Machine-learning estimates, not calculations

## MgCu2-type HfMo₂(100) on cubic C(100)
ML-r2SCAN+rVV10 results
remark: this method failed a lab check: work of separation
work per unit area to separate the interface into two free surfaces: 6.57 J m-2